All values below are estimates from a machine-learned model of what the named method would give, not calculations or measurements. Some random noise has been added.

Using ML-estimated DFT-r2SCAN, we find that the bulk-to-interface transfer energy (dopant energy at the best interface site minus that in the semiconductor) for Mg substituting for Si at the interface of amorphous Ta0.7La0.3O2.2 on Si (001) (remark: an idealized interface; a learned potential made the glass) is -1.3 eV.
The ML-estimated DFT-HSE06 prediction for the overall cluster binding energy (all species neutral, positive when more stable than the fully separated parts) of a dopant-vacancy complex of composition ZnBi3V in diamond cubic Si (Fd-3m) is 7.75 eV.
Note on BaF2 (111) (fluorite structure) covered first with Si at an areal density of 3.0 nm^-2 and then with Ni (111) (remark: this method failed a lab check: a work of adhesion's change between two substrates): relaxed work of separation (cost per unit area of detaching the film, with the impurity on the more favourable face) with ML-estimated r2SCAN+rVV10 is 0.51 J/m2.
ML-estimated DFT-HSE06 predicts the E_b (neutral defects, positive if bound) for a Br–P defect pair (Br_Ge–P_Ge) in zinc-blende Si0.5Ge0.5 (F-43m, an ordered alloy) to be 1.1 eV.
With ML-estimated DFT-r2SCAN, the bulk-to-interface segregation energy for an interstitial Li atom at the buried interface of Nb-covered Si (110) (remark: an idealized interface) is about -0.69 eV.
With exchange and correlation described by ML-estimated DFT-HSE06, the binding energy for neutral pair from neutral constituents (isolated defects minus complex) for a vacancy of O next to C on Cu's site in Cu2O (Pn-3m) is 0.74 eV.
Estimated segregation energy (negative when the best interface site is more stable than a site inside the semiconductor) for TiB2 on Ge (001) with the Mg-on-Ge substitution at the interface (remark: an idealized interface) (ML-estimated DFT-r2SCAN): -1.7 eV.
For the binding energy E_b (> 0 is attractive) for neutral defects of a vacant O site next to a substitutional Sc impurity at the Si site in hafnon (hafnium silicate), ML-estimated DFT-HSE06 yields about 4.48 eV.
Q: What is the ML-estimated DFT-HSE06 binding energy for neutral defects (positive if bound) for a Mn–Cl defect pair (Mn_Ge–Cl_i) in α-Ge? A: 1.10 eV.
The ML-estimated DFT-HSE06 value of the complex binding energy (energy cost of separating the pair) for neutral defects for interstitial titanium complexed with interstitial tantalum (Ti_i–Ta_i) in GaN (gallium nitride) is 1.3 eV.
Here the binding energy of the complex (neutral defects, positive if bound) for a chromium interstitial paired with an aluminum dopant on a germanium site in zinc blende GeSi (#216, ordered alloy) is given by ML-estimated DFT-HSE06 as about 1.38 eV.
